# Properties predicted by machine learning for known or invented materials

crystal; symmetry; theory; ρ(300 K) [μΩ-cm]
Nb6Mg7; P6_3/mmc, No. 194; ML-r2SCAN; 60
Ag3SiO4; P4/nmm; ML-r2SCAN; 92
PmZr; Pm-3m; ML-r2SCAN; 65
Mo3Ge; Cmcm; ML-r2SCAN; 30.7
SrZn2Si2; I4/mmm, No. 139; ML-r2SCAN; 19.4
NaSi2; P-3m1, No. 164; ML-PBEsol; 22.0
CaHf3Zr3N5; Imm2, No. 44; ML-r2SCAN; 38.1
SmNiN2; Amm2; ML-r2SCAN; 65
Nb3VGa4Cu2Au6; P6_3/mmc, No. 194; ML-PBEsol + spin-orbit coupling; 67
CaIr2; Fd-3m, No. 227; ML-PBEsol; 101
SrCuGe; P2_13, No. 198; ML-PBEsol + spin-orbit coupling; 61
YbNbB4; P6/mmm, No. 191; ML-r2SCAN; 10.3
KNiTc2O8; C2/m, No. 12; ML-PBEsol; 104
BaTa5Ga2; Immm, No. 71; ML-r2SCAN; 68
Pd2TaIn; Fm-3m; ML-r2SCAN; 66
Ag4SnGeSb2As2; I-42d, No. 122; ML-r2SCAN; 68
Sc5GeS5; C2/m, No. 12; ML-PBEsol; 23.5
BaRuW; P-43n, No. 218; ML-PBEsol; 50
ZrAg2; P6/mmm, No. 191; ML-PBEsol + spin-orbit coupling; 19.4
Zr6CoIn2; P-62m, No. 189; ML-PBEsol; 78
YCo2Si2; I4/mmm, No. 139; ML-PBEsol; 12.7
BaRuAs; P4/nmm; ML-r2SCAN; 56
FeTa35N18; Cm, No. 8; ML-r2SCAN; 62
Ba6ZnGa2As5; P-1, No. 2; ML-PBEsol + spin-orbit coupling; 196
Y4Al7In; Fd-3m; ML-r2SCAN; 45.7
Ca3CuGe2; Pnma, No. 62; ML-r2SCAN; 96
LaPd2; P6_3/mmc, No. 194; ML-r2SCAN; 47
PrMgMn2Cu4Sn3; Cmcm, No. 63; ML-r2SCAN; 47
La2Hf4PN7; P2_1, No. 4; ML-r2SCAN; 72
CaCu2Pd3; P6/mmm, No. 191; ML-PBEsol; 10.4
Li3Ni7Sb4; C2/m, No. 12; ML-r2SCAN; 31.5
Cu3AsTe4; P-43m; ML-r2SCAN; 47